Estimates, from a fitted model

# ML-estimated band gap [eV]; ML-estimated Debye temperature θ_D [K]; ML-estimated melting point [K]; ML-estimated microhardness [GPa]; ML-estimated mean atomic volume [Å³/atom]
K$_3$Sb$_2$Te$_3$S$_2$, 1.13, 153, 775, 0.9, 34.0
K$_{0.03}$Cu$_{0.97}$SbS$_2$, 1.42, 266, 823, 2.4, 20.9
Li4Ga6CoSi2S16, 2.94, 325, 1219, 3.6, 20.4
Rb$_{0.4}$Cs$_{0.6}$H, 4.32, 153, 690, 0.9, 30.2
KBa4(BO3)3, 4.93, 278, 1574, 4.3, 15.70
K$_{0.03}$Rb$_{0.97}$YbS$_2$, 2.79, 237, 1639, 2.1, 26.1
Na$_2$FeGe$_3$O$_8$, 2.77, 415, 1307, 4.9, 12.72
Au$_3$Bi$_{0.5}$Sn$_{0.5}$S$_4$, 1.02, 152, 892, 1.4, 22.6
CsSbSe$_{1.94}$O$_{0.06}$, 1.58, 124, 815, 0.71, 35.4
Cs$_3$In$_3$Ni$_2$Sn$_3$Se$_{14}$, 1.37, 157, 1031, 1.8, 30.6
HfO$_{0.4}$Se$_{1.6}$, 1.37, 209, 1725, 3.0, 22.0
Fd-3m Pr$_{0.4}$Sm$_{1.6}$Ir$_2$O$_7$, 0.17, 396, 1897, 12, 12.48
CaZnGeSe$_6$S$_2$, 2.07, 214, 851, 2.0, 25.1
PbF$_{0.16}$Cl$_{1.84}$, 4.38, 150, 764, 0.39, 25.6
Sr$_3$B$_2$(PO$_4$)$_4$, 7.78, 505, 1520, 5.8, 12.22
Ge4SeS3, 1.46, 254, 870, 1.5, 21.1
BaZr$_{1.09}$Bi$_{0.001}$O$_{2.909}$, 4.69, 530, 2970, 8, 14.74
selenium monoxide (SeO), 3.07, 189, 496, 1.6, 18.76
LiTa0.25Nb0.75WO6, 3.49, 442, 1501, 6.4, 11.24
Zn0.36Hg0.64Se, 0.60, 175, 1176, 0.74, 26.2
PTeBr, 1.84, 158, 526, 1.2, 29.3
La$_3$W(BrO$_2$)$_3$, 3.58, 282, 1674, 3.9, 17.25
GaAs$_{0.69}$Sb$_{0.31}$, 0.89, 314, 1219, 5.8, 24.3
K3NdV2S8, 1.78, 213, 1135, 1.6, 26.7
F-43m Mg$_{0.9}$Sn$_{0.1}$S, 3.75, 462, 1645, 2.8, 18.57
Rb$_{0.2}$Cs$_{0.8}$MnSb, 0.87, 160, 1104, 1.6, 33.5
Al2Te2Se, 2.33, 212, 1297, 2.4, 29.9
R3 Ag$_6$Hg$_3$As$_4$S$_{12}$, 2.05, 166, 793, 1.1, 22.1
AlPdBr$_4$, 2.69, 133, 555, 1.3, 30.2
Zn$_{0.03}$In$_{0.97}$Te$_{0.03}$As$_{0.97}$, 0.56, 240, 1135, 3.7, 27.9
I-4 In$_{0.3}$Ga$_{1.7}$HgSe$_4$, 1.87, 201, 1149, 2.0, 25.6
ZnMg4Ga2Te8, 1.88, 195, 1154, 1.9, 30.9